LaY₃Si₄O₁₄ (C2/m), nitrogen dopant on an oxygen site, growth conditions most conducive to defect formation | ML-r²SCAN with HSE06 band edges (remark: further charges may be stable) | formation energy E_f of the defect with charge 0 for a Fermi level at the top of the valence band: 2.16 eV
Ag₂Al₂Te₃Se (C2), magnesium dopant on an aluminum site, growth conditions most conducive to defect formation | ML-r²SCAN+rVV10 with HSE06 band edges (remark: further charges may be stable) | formation energy E_f of the defect with charge 0 for a Fermi level at the top of the valence band: 1.32 eV
In2Ti2O7 (Fd-3m), Ti vacancy, in the growth that favours it most | ML-r²SCAN with HSE06 band edges (remark: further charges may be stable) | formation energy E_f of the defect with charge 0 for a Fermi level at the top of the valence band: 5.60 eV
MoO3 (P-1), interstitial H, in the growth that favours it most | ML-r²SCAN with HSE06 band edges (remark: further charges may be stable) | formation energy E_f of the defect with charge 0 for a Fermi level at the top of the valence band: 0.57 eV
Au₆Hg₃As₄S₁₂ (R3), mercury monovacancy, growth conditions most conducive to defect formation | ML-r²SCAN with HSE06 band edges (remark: further charges may be stable) | formation energy E_f of the defect with charge 0 for a Fermi level at the top of the valence band: 1.28 eV
Li₂MgBr₄ (Cmmm), cobalt dopant on a magnesium site, growth conditions most conducive to defect formation | ML-r²SCAN with HSE06 band edges (remark: further charges may be stable) | formation energy E_f of the defect with charge 0 for a Fermi level at the top of the valence band: 0.24 eV
Mg₂Hg₃Se₅ (I4̄m2), mercury-on-magnesium antisite, growth conditions most conducive to defect formation | ML-r²SCAN+rVV10 with HSE06 band edges (remark: further charges may be stable) | formation energy E_f of the defect with charge 0 for a Fermi level at the top of the valence band: -0.01 eV
silicon (P6₃/mmc), substitutional phosphorus dopant, growth conditions most conducive to defect formation | ML-r²SCAN with HSE06 band edges (remark: further charges may be stable) | formation energy E_f of the defect with charge 0 for a Fermi level at the top of the valence band: 0.83 eV
scandium oxychloride (Pmmn), cobalt dopant on a scandium site, growth conditions most conducive to defect formation | ML-r²SCAN+rVV10 with HSE06 band edges (remark: further charges may be stable) | formation energy E_f of the defect with charge 0 for a Fermi level at the top of the valence band: 1.58 eV
Sr₂Zr₇O₁₆ (R3̄), fluorine dopant on an oxygen site, growth conditions most conducive to defect formation | ML-r²SCAN with HSE06 band edges (remark: further charges may be stable) | formation energy E_f of the defect with charge 0 for a Fermi level at the top of the valence band: 0.88 eV
YScO₂Se (P2₁/m), manganese dopant on a scandium site, growth conditions most conducive to defect formation | ML-r²SCAN with HSE06 band edges (remark: further charges may be stable) | formation energy E_f of the defect with charge 0 for a Fermi level at the top of the valence band: 1.31 eV
Ba₂MgAs₂ (Cmc2₁), nitrogen dopant on an arsenic site, growth conditions most conducive to defect formation | ML-r²SCAN+rVV10 with HSE06 band edges (remark: further charges may be stable) | formation energy E_f of the defect with charge 0 for a Fermi level at the top of the valence band: 1.55 eV
MgHg₂CdTe₄ (I4̄2m), cobalt dopant on a magnesium site, growth conditions most conducive to defect formation | ML-r²SCAN+rVV10 with HSE06 band edges (remark: further charges may be stable) | formation energy E_f of the defect with charge 0 for a Fermi level at the top of the valence band: 0.36 eV
CaCuP (P6₃/mmc), rhodium dopant on a calcium site, growth conditions most conducive to defect formation | ML-r²SCAN with HSE06 band edges (remark: further charges may be stable) | formation energy E_f of the defect with charge 0 for a Fermi level at the top of the valence band: 1.66 eV
CsAlSi₃As₄ (P2), sulfur dopant on an arsenic site, growth conditions most conducive to defect formation | ML-r²SCAN+rVV10 with HSE06 band edges (remark: further charges may be stable) | formation energy E_f of the defect with charge 0 for a Fermi level at the top of the valence band: 1.75 eV
ZnSiAsP (Cc), aluminum dopant on a zinc site, growth conditions most conducive to defect formation | ML-r²SCAN with HSE06 band edges (remark: further charges may be stable) | formation energy E_f of the defect with charge 0 for a Fermi level at the top of the valence band: 1.22 eV
InGeSe (R-3m), Sb on Se's site, in the growth that favours it most | ML-r²SCAN+rVV10 with HSE06 band edges (remark: further charges may be stable) | formation energy E_f of the defect with charge 0 for a Fermi level at the top of the valence band: 1.14 eV
barium sulfide (Fm3̄m), interstitial hydrogen, growth conditions most conducive to defect formation | ML-r²SCAN with HSE06 band edges (remark: further charges may be stable) | formation energy E_f of the defect with charge 0 for a Fermi level at the top of the valence band: 2.20 eV
half-Heusler ZrCoBi, tin dopant on a bismuth site, growth conditions most conducive to defect formation | ML-r²SCAN with HSE06 band edges (remark: further charges may be stable) | formation energy E_f of the defect with charge 0 for a Fermi level at the top of the valence band: 0.38 eV
PrHo₃S₆ (P2₁/m), sulfur monovacancy, growth conditions most conducive to defect formation | ML-r²SCAN+rVV10 with HSE06 band edges (remark: further charges may be stable) | formation energy E_f of the defect with charge 0 for a Fermi level at the top of the valence band: 0.84 eV
strontium orthosilicate (P2₁/c), oxygen monovacancy, growth conditions most conducive to defect formation | ML-r²SCAN with HSE06 band edges (remark: further charges may be stable) | formation energy E_f of the defect with charge 0 for a Fermi level at the top of the valence band: 1.25 eV
WSeS (P-3m1), Pm on W's site, in the growth that favours it most | ML-r²SCAN+rVV10 with HSE06 band edges (remark: further charges may be stable) | formation energy E_f of the defect with charge 0 for a Fermi level at the top of the valence band: 4.87 eV
silicon arsenide (C2/m), interstitial copper, growth conditions most conducive to defect formation | ML-r²SCAN+rVV10 with HSE06 band edges (remark: further charges may be stable) | formation energy E_f of the defect with charge 0 for a Fermi level at the top of the valence band: 1.88 eV
SrCuSb (P6₃/mmc), scandium dopant on a copper site, growth conditions most conducive to defect formation | ML-r²SCAN+rVV10 with HSE06 band edges (remark: further charges may be stable) | formation energy E_f of the defect with charge 0 for a Fermi level at the top of the valence band: 2.58 eV
Cu₂GaAlS₄ (I4̄2m), oxygen dopant on a sulfur site, growth conditions most conducive to defect formation | ML-r²SCAN+rVV10 with HSE06 band edges (remark: further charges may be stable) | formation energy E_f of the defect with charge 0 for a Fermi level at the top of the valence band: 1.53 eV
BiRhSe (P2₁3), phosphorus dopant on a selenium site, growth conditions most conducive to defect formation | ML-r²SCAN with HSE06 band edges (remark: further charges may be stable) | formation energy E_f of the defect with charge 0 for a Fermi level at the top of the valence band: 1.30 eV
Ga₃AlSb₄ (P4̄3m), gold dopant on a gallium site, growth conditions most conducive to defect formation | ML-r²SCAN+rVV10 with HSE06 band edges (remark: further charges may be stable) | formation energy E_f of the defect with charge 0 for a Fermi level at the top of the valence band: 1.73 eV
MgSnSb2 (Amm2), Sn on Sb's site, in the growth that favours it most | ML-r²SCAN with HSE06 band edges (remark: further charges may be stable) | formation energy E_f of the defect with charge 0 for a Fermi level at the top of the valence band: 0.91 eV
C36H26N8 (P-1), S on N's site, in the growth that favours it most | ML-r²SCAN with HSE06 band edges (remark: further charges may be stable) | formation energy E_f of the defect with charge 0 for a Fermi level at the top of the valence band: 1.64 eV
AgAlS2 (Pna21), Al on Ag's site, in the growth that favours it most | ML-r²SCAN with HSE06 band edges (remark: further charges may be stable) | formation energy E_f of the defect with charge 0 for a Fermi level at the top of the valence band: 2.82 eV
ruthenium tetraphosphide (P1̄), carbon dopant on a phosphorus site, growth conditions most conducive to defect formation | ML-r²SCAN with HSE06 band edges (remark: further charges may be stable) | formation energy E_f of the defect with charge 0 for a Fermi level at the top of the valence band: 2.54 eV
beryllium silicon nitride (Pna2₁), nitrogen-on-silicon antisite, growth conditions most conducive to defect formation | ML-r²SCAN with HSE06 band edges (remark: further charges may be stable) | formation energy E_f of the defect with charge 0 for a Fermi level at the top of the valence band: 8.48 eV